None of the values below was calculated or measured; each is a machine-learned estimate of what the named method would yield. Some random noise has been added.

The entry for an interface holding B impurities at 1.2e15 cm⁻² between Sn(100) and SrO(110) (rock salt structure) (remark: this method failed a lab check: a work of adhesion's change between two substrates) records the ML-r2SCAN+rVV10 relaxed work of separation (impurity left on the energetically preferred surface) as about 1.1 J/m2.
Next is an interface holding 4.7e14 atoms/cm² of H between Ru(0001) and CuAl2-type Ni2B(101) (remark: not checked against measurements), where ML-r2SCAN puts the work of separation at 3.5 J/m².
We report the ML-r2SCAN+rVV10 work of separation (relaxed, with the impurity staying on whichever surface gives the lower energy) for an overlayer of In(101) on La-ended X1 oxyorthosilicate-type La2SiO5(010) with 1/4 ML of H at the buried interface (remark: this method failed a lab check: a work of adhesion's change between two substrates) as 0.6 J/m².
The ML-r2SCAN+rVV10 functional places the film-substrate work of separation (including relaxation, with the impurity remaining on the surface where it is more stable) for a layer of Ni(001) on a substrate of Nb2O5(110) (B-type pentoxide structure) with B at 3/4 monolayer coverage sandwiched between them (remark: this method failed a lab check: a work of adhesion's change between two substrates) at 2.28 J/m².
[ML-r2SCAN+rVV10] The work of separation (relaxed separated slabs minus the joined interface, per unit area, with the impurity on its preferred side) for Pd(001) on B-ended CuAl2-type Mo2B(001) with Cl at 0.22 monolayer coverage between them (remark: this method has passed no lab check, and failed one on pairs that react) is 2.2 J/m².
Question: For an overlayer of Na(110) on rock salt-type BaO(001) with 5.7 atoms/nm² of S at the buried interface (remark: this method failed a lab check: a work of adhesion's change between two substrates), what is the relaxed interfacial work of separation in ML-r2SCAN+rVV10? Answer: 0.27 J/m².
The ML-r2SCAN+rVV10 data give the relaxed adhesion energy (work per area to split the interface, minimized over which surface keeps the impurity) for the TiN(001)-on-FeB-type TiSi(210) interface carrying 2.1e14 atoms/cm² of C (remark: this method has passed no lab check, and failed one on pairs that react) as 1.88 J/m².
Within the ML-r2SCAN+rVV10 approximation, the impurity-modified work of separation for X2 oxyorthosilicate-type Y2SiO5(-111) covered first with 1.3e15 atoms/cm² of B and then with Co(0001) (remark: this method failed a lab check: a work of adhesion's change between two substrates) takes the value 1.6 J/m2.
